Task: estimate the ML-r²SCAN+rVV10 result for CdCo2Te2O2 in C2/m.
Answer: vibrational free energy (100 K) 35 meV/atom

Task: estimate the ML-r²SCAN + SOC result for monoclinic SrV2O6 (strontium metavanadate) in C2/m, no. 12.
Answer: valence spin splitting coefficient α 0.000 eV Å

Q: What does ML-DFT (r2SCAN) give for YSc14Cu in P-6m2?
A: The states at Fermi level is 0.9 per eV per atom.

Q: What does ML-r²SCAN+U give for monoclinic BaMn4Ni2O11 in C2/m, no. 12 (temperature: 300 K)?
A: The median free path (heat carriers) is 42 nm.